Output of a DFT surrogate (not calculations)

[ML-r²SCAN+rVV10 with HSE06 band edges] Ru(101̄0)/monolayer InSe contact (remark: this method failed a lab check): electron barrier height = 1.02 eV
[ML-r²SCAN+rVV10] Fe13O9 (Pmc21): E_f = -1.05 eV per atom
[ML-r2SCAN] amorphous SiO2/HfO2 with an oxide layer of Pb (remark: a learned potential made the glass; this method failed a lab check; the HfO2 is largely crystalline): Vth shift = -0.914 V
[ML-r²SCAN+rVV10] LaIrK₂ (I4/mmm): G-modulus = 6.3 GPa
[ML-r²SCAN+U] HoCrO₄ (I4₁22): hole effective mass mh* = 5.5 m0
[ML-r²SCAN+rVV10] InN(101̄0)/monoclinic Al₂O₃(100) junction (remark: this method failed a lab check): work of separation = 0.84 J/m²
[an ML model of a dielectric-dependent hybrid + SOC] β-In₀.₅Ga₁.₅O₃/β-Al₁.₅In₀.₅O₃ on β-Al₀.₅Ga₁.₅O₃(001) (remark: this method failed a lab check): electron barrier from the first layer into the second layer = 1.16 eV
[ML-HSE06 + SOC] InAs₀.₂₅P₀.₇₅/GaAs₀.₄₃₇₅Sb₀.₅₆₂₅ on GaP₀.₀₆₂₅Sb₀.₉₃₇₅(001) (remark: this method failed a lab check): hole barrier from the first layer into the second layer = -0.65 eV
[ML-HSE06 + SOC] GaAs/In₀.₁₈₇₅Al₀.₂₅Ga₀.₅₆₂₅As on AlAs(001) (remark: this method failed a lab check): electron barrier from the first layer into the second layer = 0.07 eV
[ML-r2SCAN] BaAu₄P₂ (R3̄m): G-modulus = 16.9 GPa
[ML-r2SCAN] Ir₃Au/a-Al₂O₃ interface (remark: a learned potential made the glass; this method failed a lab check): effective work function of the metal on the dielectric = 4.95 eV
[ML-r²SCAN+rVV10] GeSbTe (P3m1): E_f = 0.01 eV per atom